Crystal, Space group, System, Functional, Remark, Result
InGaSb (43.75% In)/Zn0.75Mg0.25S0.4375Te0.5625 grown on GaSb(110), -, -, ML-HSE06 with spin–orbit coupling, this method failed a lab check, CBO (second layer relative to the first layer) 0.1 eV
NiAg2N4, I4/mmm, -, ML-r2SCAN meta-GGA, -, formation energy per atom 0.3 eV per atom
"melt-quenched amorphous Nb–As–Se (44 at.% Nb, 33 at.% As and 23 at.% Se)", -, -, ML-r2SCAN+rVV10, a learned potential made the glass, material density 6.3 g/cc
melt-quenched amorphous Si0.57Ge0.35Y0.08Ox, -, -, ML-r2SCAN+rVV10, a learned potential made the glass, Young modulus 60 GPa
"melt-quenched amorphous Ge–As–Te–Se (30 at.% Ge, 13 at.% As, 37 at.% Te and 20 at.% Se)", -, -, ML-r2SCAN+D3, a learned potential made the glass, energy of formation (E_form) 0.0 eV per atom
solid solution of calcium in copper at a temperature of 450 K, -, -, ML-r2SCAN meta-GGA, -, free energy of solute segregation to grain boundaries -1.4 eV
Rb5Ba3Bi4Si4O24, P-43m, "neutral O-site vacancy (V_O), O-rich growth conditions", ML-r2SCAN meta-GGA, -, formation enthalpy 0.0 eV
CdBeS2, Pna2_1, "Cd hopping between interstitial positions, ion charge: 2, path: the easiest", ML-HSE06 on a learned potential's paths, -, migration energy 0.5 eV